Learned estimates of DFT results for known or invented materials.

- crystalline Pd3WN4 on amorphous Al2O3: ML-r2SCAN (remark: a learned potential made the glass; this method failed a lab check) effective work function 4.6 eV
- R-3m RbLaO2(0001) grown on Fm-3m Cu(100), fit 4: ML-r2SCAN+rVV10 (remark: this method failed a lab check) work of separation 0.4 J/m²